ML estimates:

Crystal; Functional; Remark; Static dielectric constant
a-Al₂O₃–HfO₂–Sc₂O₃ (46.3 mol% Al₂O₃, 37.4 mol% HfO₂, 16.3 mol% Sc₂O₃); ML-r2SCAN; a learned potential made the glass; 13.2
a-Hf₀.₄₄Si₀.₃Al₀.₂₆O₁.₁N₀.₅₂; ML-r2SCAN; a learned potential made the glass; 13.4
amorphous W75Hf15Zr10 oxide; ML-r2SCAN; a learned potential made the glass; 11.3
amorphous Fe54Mg46 oxide; ML-r2SCAN; a learned potential made the glass; 12.7
amorphous Hf61Si39 oxynitride with 25% N; ML-r2SCAN; a learned potential made the glass; 14.1
amorphous Si78Al11Ta11 oxide; ML-r2SCAN; a learned potential made the glass; 4.75
a-Si₀.₆₇Mg₀.₂₈Hf₀.₀₅O₁.₃₆N₀.₂₄; ML-r2SCAN; a learned potential made the glass; 6.96
amorphous Zn50Sn25In25 oxide; ML-r2SCAN; a learned potential made the glass; 14.9